Machine-learning estimates, not calculations

Task: estimate the surrogate HSE06 result for the In_Hf-V_Hf complex in monoclinic HfO2 in P21/c (remark: shallow levels aren't counted).
Answer: (+1/0) level measured from the valence band maximum 0.66 eV